Machine-learning estimates, not calculations

Pnma ScAlO3(100) on P41212 SiO2(100) by ML-predicted r2SCAN+rVV10 -> work of separation 3.4 J/m²
cubic Fe(110) on top of tetragonal Bi<sub>2</sub>O<sub>2</sub>Se(101) by ML-predicted r2SCAN+rVV10 (remark: this method failed a lab check: work of separation) -> work of separation 1.63 J/m²
tetragonal Hf<sub>2</sub>Ge(101) on top of tetragonal WSi<sub>2</sub>(001) by ML-predicted r2SCAN+rVV10 -> work of separation 3.66 J/m²
Ce(001)–RhSi(001) interface by ML-predicted r2SCAN+rVV10 (remark: this method has passed no lab check, and failed one on pairs that react) -> work of separation 3.06 J/m²
cubic LuMg(110) on top of orthorhombic PtSi(101) by ML-predicted r2SCAN+rVV10 -> work of separation 3.47 J/m²
tetragonal HfSiS(001) on top of orthorhombic FeP<sub>2</sub>(101) by ML-predicted r2SCAN+rVV10 (remark: this method failed a lab check: work of separation) -> work of separation 0.89 J/m²
α-Al(100) on top of orthorhombic Zr<sub>3</sub>AlN(010) by ML-predicted r2SCAN+rVV10 -> work of separation 3.46 J/m²
α2-Ti<sub>3</sub>Al(0001) on top of cubic Li<sub>2</sub>S(110) by ML-predicted r2SCAN+rVV10 (remark: this method failed a lab check: work of separation) -> work of separation 1.3 J/m²
body-centered tetragonal In(001) on top of tetragonal Cr<sub>5</sub>B<sub>3</sub>(001) by ML-predicted r2SCAN+rVV10 -> work of separation 3.02 J/m²
orthorhombic SrSn(001) on top of rutile IrO<sub>2</sub>(110) by ML-predicted r2SCAN+rVV10 -> work of separation 2.6 J/m²
tetragonal FeNi(100) on top of cubic BAs(110) by ML-predicted r2SCAN+rVV10 (remark: this method failed a lab check: work of separation) -> work of separation 2.68 J/m²
Chevrel-phase Mo<sub>3</sub>Te<sub>4</sub>(10-11) on top of orthorhombic W<sub>2</sub>C(111) by ML-predicted r2SCAN+rVV10 -> work of separation 2.23 J/m²
rhombohedral KDyS<sub>2</sub>(10-14) on top of tetragonal LaOCl(001) by ML-predicted r2SCAN+rVV10 -> work of separation 0.6 J/m²
cubic ZrC(100) on top of cubic SiC<sub>2</sub>N<sub>4</sub>(100) by ML-predicted r2SCAN+rVV10 (remark: this method failed a lab check: work of separation) -> work of separation 1.15 J/m²
hexagonal Nb<sub>2</sub>AlC(0001) on top of cubic Ge(111) by ML-predicted r2SCAN+rVV10 (remark: this method failed a lab check: work of separation) -> work of separation 3.28 J/m²
hexagonal Nb<sub>2</sub>AlC(10-10) on top of rhombohedral Sr<sub>2</sub>NBr(10-14) by ML-predicted r2SCAN+rVV10 (remark: this method failed a lab check: work of separation) -> work of separation 1.07 J/m²